Predictions of a model fitted to DFT for possibly hypothetical materials (not simulated directly).

FeHfTaO6 (space group P42nm) / ML-r²SCAN+U shifted to the HSE06 gap / refractive index nc at 589 nm: 2.30
In4Y2Ca3S12 (space group P2) / ML-r²SCAN shifted to the HSE06 gap / refractive index nc at 589 nm: 2.53